Estimates from a network trained on simulations (not simulated directly)

compound  space group  functional  specific surface energy [J/m^2]
InAlO3(11-23) surface  R3m  ML-r2SCAN meta-GGA  1.6
Gd2Zr8BiC2N2(0001) surface  P-3m1  ML-r2SCAN meta-GGA  1.2